Neural-network predictions for possibly hypothetical materials (not simulated directly).

Hf in Rh at 800 K
functional: ML-r2SCAN
segregation free energy at grain boundaries (ΔF<sub>seg</sub>): -0.33 eV

palladium in cobalt at 850 K
functional: ML-r2SCAN
segregation free energy at grain boundaries (ΔF<sub>seg</sub>): -0.31 eV